Estimates, from a fitted model

Columns: ML-estimated formation enthalpy [eV/atom]; ML-estimated point of fusion [kelvin]; ML-estimated average atomic volume [Å³]
Li7In2: -0.23 709 18.6
Sr14Al22W: -0.25 1212 26
Fe3Pb5Cl19: -1.17 642 26
CrZn5O8: -1.76 1421 12.3
Ti2F: -1.62 1733 13.6
ordered Rb2MnBr1.2Cl2.8: -1.93 842 31
Pr2Se2S [P-3m1]: -2.33 1851 26
SiCo5 [F-43m]: -0.21 1480 11.1
CrIn: 0.06 1253 18.1
Li6ZrO5: -2.58 1694 9.4
Ba2YZn3O7: -2.63 1864 14.8
CoIr2O4: -0.95 1816 11.2
ZrIn3: -0.36 1460 22
Ho4Si4Se3O23: -2.66 1503 11.6
La2O2P2: -2.59 1897 19.2
Si2Ru: -0.50 1839 13.8
Ni3GeC2: 0.02 1221 10.2
Cr0.7Zr1.3: -0.04 1507 19.2
CeBr2: -2.07 1164 32
KCuSe3: -0.53 754 26
Sr13Dy: 0.00 958 54
Ge5Te3: -0.09 827 26
MgSnS2: -1.05 1182 22
Tl3AgO2: -0.52 776 21
germanium(II) oxide: -1.41 1023 15.0
Na2ZnSnO4: -1.92 1564 12.7
CsCaSb: -0.95 1310 42
Sn12SbTeSe3I19: -0.45 653 36
Tl4Cu3As3Cl9O21: -0.74 627 18.7
AgH2N [P21/m]: 0.06 502 11.3
YRh3 [Pm-3m]: -0.51 1862 16.4
PrRbO2: -2.86 1996 18.9